Within ML-r²SCAN+rVV10 with HSE06 band edges, the Pm-3n Nb₃Pt(100)/Cmcm Ta₃N₅(001) contact (remark: this method failed a lab check) is found to have an electron barrier height of 0.12 eV.
Within ML-r²SCAN+rVV10 with HSE06 band edges, I4/mmm NbPd3(001) on R-3 CaSnF6(11-20) (remark: this method failed a lab check) is found to have an electron barrier height of 0.96 eV.
Pm-3m TaIr3(100) on Fd-3m ZnGa2O4(100) was studied in ML-r²SCAN+rVV10 with HSE06 band edges (remark: this method failed a lab check), where its electron barrier height equals 0.79 eV.
the R-3m HgIn(01-12)/P4₂/nmc ZrO₂(001) contact, lattice match 2 was studied in ML-r²SCAN+rVV10 with HSE06 band edges (remark: this method failed a lab check), where its electron barrier height equals 0.92 eV.
Within ML-r²SCAN+rVV10 with HSE06 band edges, the C2/m NbTe₂(20-1)/P4₂/mnm MgF₂(110) contact (remark: this method failed a lab check) is found to have an electron barrier height of 3.26 eV.
Within ML-r²SCAN+rVV10 with HSE06 band edges, the P6₃22 Ni₃N(10-11)/P6₃/mmc YSF(0001) contact, lattice match 4 (remark: this method failed a lab check) is found to have an electron barrier height of 1.22 eV.
Within ML-r²SCAN+rVV10 with HSE06 band edges, the I4₁/amd MoB(001)/Cm InGa₃N₄(010) [wurtzite (11-20)] contact (remark: this method failed a lab check) is found to have an electron barrier height of 0.23 eV.
P63/mmc Tc(0001) on F-43m GaN(110) was studied in ML-r²SCAN+rVV10 with HSE06 band edges (remark: this method failed a lab check), where its electron barrier height equals 0.79 eV.
Within ML-r²SCAN+rVV10 with HSE06 band edges, the C2/m CuAl(001)/Fd-3m C(111) contact, lattice match 4 (remark: this method failed a lab check) is found to have an electron barrier height of 4.30 eV.
I4/mmm TiAl3(101) on P4mm BaTiO3(100) was studied in ML-r²SCAN+rVV10 with HSE06 band edges (remark: this method failed a lab check), where its electron barrier height equals 0.17 eV.
the Fm-3m NdSb(100)/R-3m B(10-11) contact was studied in ML-r²SCAN+rVV10 with HSE06 band edges (remark: this method failed a lab check; 4f levels left out), where its electron barrier height equals 1.54 eV.
Within ML-r²SCAN+rVV10 with HSE06 band edges, the P6₃/mmc Ti₂AlC(0001)/P6₃/mmc GaS(0001) contact (remark: this method failed a lab check) is found to have an electron barrier height of 1.37 eV.
the P6₃/mmc Tb(0001)/P2₁3 RuGe(100) contact was studied in ML-r²SCAN+rVV10 with HSE06 band edges (remark: this method failed a lab check; 4f levels left out), where its electron barrier height equals 0.36 eV.
the P6/mmm NdGa₂(10-11)/Fm-3m SnF₃(100) contact was studied in ML-r²SCAN+rVV10 with HSE06 band edges (remark: this method failed a lab check; 4f levels left out), where its electron barrier height equals 0.73 eV.
the R32 Ni₃Se₂(11-20)/Fm-3m Li₃Sb(100) contact, lattice match 2 was studied in ML-r²SCAN+rVV10 with HSE06 band edges (remark: this method failed a lab check), where its electron barrier height equals 1.00 eV.
the Fd-3m LaRh₂(110)/F-43m BP(110) contact was studied in ML-r²SCAN+rVV10 with HSE06 band edges (remark: this method failed a lab check), where its electron barrier height equals 1.31 eV.
P63/mmc Ti3Al(10-10) on R-3m KNdTe2(10-11) was studied in ML-r²SCAN+rVV10 with HSE06 band edges (remark: this method failed a lab check; 4f levels left out), where its electron barrier height equals 0.24 eV.
Within ML-r²SCAN+rVV10 with HSE06 band edges, P4/mmm Ba2Nb5O9(001) on R-3m CsICl2(01-12) (remark: this method failed a lab check) is found to have an electron barrier height of 1.07 eV.
Within ML-r²SCAN+rVV10 with HSE06 band edges, the Cmcm Pd₃S(001)/P-3m1 Sm₂O₂Se(01-11) contact (remark: this method failed a lab check; 4f levels left out) is found to have an electron barrier height of 1.77 eV.
Pm-3m LaZn(100) on I-4 ZnIn2Se4(100) was studied in ML-r²SCAN+rVV10 with HSE06 band edges (remark: this method failed a lab check), where its electron barrier height equals 0.10 eV.
Within ML-r²SCAN+rVV10 with HSE06 band edges, the P6/mmm NdGa₂(10-11)/P6₃mc AlN(11-20) contact (remark: this method failed a lab check; 4f levels left out) is found to have an electron barrier height of 2.66 eV.
Within ML-r²SCAN+rVV10 with HSE06 band edges, the Pnma NiSi(111)/Cmcm Ta₃N₅(001) contact (remark: this method failed a lab check) is found to have an electron barrier height of 0.25 eV.
Within ML-r²SCAN+rVV10 with HSE06 band edges, the Pnma SrRuO₃(100)/Fm-3m LiH(100) contact (remark: this method failed a lab check) is found to have an electron barrier height of 2.30 eV.
the I4/m Nb₅Se₄(100)/Pmc2₁ AlGaN₂(010) [wurtzite (10-10)] contact was studied in ML-r²SCAN+rVV10 with HSE06 band edges (remark: this method failed a lab check), where its electron barrier height equals 1.97 eV.
Within ML-r²SCAN+rVV10 with HSE06 band edges, the P6/mmm HfB₂(11-20)/R-3c AlF₃(11-20) contact, lattice match 2 (remark: this method failed a lab check) is found to have an electron barrier height of 3.21 eV.
the P6₃/mmc PdTe(10-10)/Fm-3m SnF₃(100) contact was studied in ML-r²SCAN+rVV10 with HSE06 band edges (remark: this method failed a lab check), where its electron barrier height equals 1.47 eV.
Within ML-r²SCAN+rVV10 with HSE06 band edges, the Fm-3m Pd(111)/C2/m AlNbO₄(110) contact (remark: this method failed a lab check) is found to have an electron barrier height of 1.87 eV.
the P6/mmm TiB₂(0001)/Pnma Sr₂Sn(100) contact was studied in ML-r²SCAN+rVV10 with HSE06 band edges (remark: this method failed a lab check), where its electron barrier height equals 0.39 eV.
P63mc MoN(10-10) on F-43m CdTe(100) was studied in ML-r²SCAN+rVV10 with HSE06 band edges (remark: this method failed a lab check), where its electron barrier height equals 0.39 eV.
I4/mcm Fe2B(101) on P21/c Ba3P14(010) was studied in ML-r²SCAN+rVV10 with HSE06 band edges (remark: this method failed a lab check), where its electron barrier height equals 1.09 eV.
Within ML-r²SCAN+rVV10 with HSE06 band edges, the P-6m2 MoP(0001)/P-4m2 CdZnTe₂(100) [zincblende (110)] contact (remark: this method failed a lab check) is found to have an electron barrier height of 0.47 eV.
the Fm-3m ZrN(100)/Fm-3m K₂Te(111) contact was studied in ML-r²SCAN+rVV10 with HSE06 band edges (remark: this method failed a lab check), where its electron barrier height equals 0.02 eV.